A fitted model's guesses for real and hypothetical materials (not calculations).

CuCoGe (P4/nmm), neutral Ge vacancy, Ge-rich by ML-DFT-r2SCAN => defect formation energy 2.02 eV
AlN(10-10) contacted by ScPd2Ga by ML-r2SCAN with HSE06 band edges (remark: this method failed a lab check) => n-type barrier height 2.58 eV
In(110) on top of Rb2UO4(001) [I4/mmm] by ML-r2SCAN+rVV10 with HSE06 band edges (remark: this method failed a lab check) => n-type barrier height 0.86 eV
melt-quenched amorphous GeSiON (30 at.% Ge, 4.5 at.% Si, 58.3 at.% O and 7.2 at.% N) by ML-r2SCAN+rVV10 (remark: a learned potential made the glass) => mass density 3.71 g/cc
Co3Sn5Sb (P2/m), (11-2) surface by an ML model of the study of adsorption in HSE06 (starting from r2SCAN's structures) => hybrid-DFT (HSE06) adsorption energy for *Cl -0.91 eV
FeB (iron monoboride) (R-3m), (0001) face by ML-DFT-r2SCAN => workfunction 4.52 eV
Hf2TaGe2Bi2O14 (P-1), (001) surface, from the bulk band edges by ML-DFT-r2SCAN => ionization potential (IP) 6.28 eV
melt-quenched amorphous Pb–As–Se (47 at.% Pb, 19 at.% As and 34 at.% Se) by ML-r2SCAN with HSE06's shift (remark: a learned potential made the glass; this method failed a lab check) => predicted optical band gap (Tauc) 0.96 eV
Pb2As2O7 (lead pyroarsenate) (C2/m) by ML-DFT-r2SCAN => predicted Eg 2.86 eV
Na5TlF8 (sodium thallium fluoride) (I-4) by ML-r2SCAN+rVV10 => electron effective mass 0.86 mₑ
RbHf3NbN5 (R3m) by ML-DFT-r2SCAN => ωp 3.91 eV
SePt2AlZn(013) surface (P21/m) by ML-r2SCAN+rVV10 => workfunction 4.80 eV
Al2Lu2SCl10 (P21/m) by ML-r2SCAN+rVV10 => predicted Eg 4.32 eV
BiSrO2Br (Pnma) by ML-DFT-HSE06 => predicted Eg 4.44 eV
RbMgAuSe2 (rubidium magnesium gold selenide) (Cmme) by ML-r2SCAN+rVV10 => mh 0.68 mₑ
Rb2RhF8 (rubidium rhodium fluoride) (C2/m), (11-1) face, from the bulk band edges by ML-DFT-r2SCAN => ionization potential (IP) 7.88 eV